# ML estimates for real and hypothetical materials

At the ML-r2SCAN level, Cu2HfTe2O in C2/m shows a directionally averaged lattice thermal conductivity κ_l at room temperature for a monoisotopic composition (Peierls–Boltzmann equation, r2SCAN) of 1.94 W/m-K.
According to ML-r²SCAN+U, K₂CoPdO₄ in Amm2 has a predicted energy gap of 0.96 eV.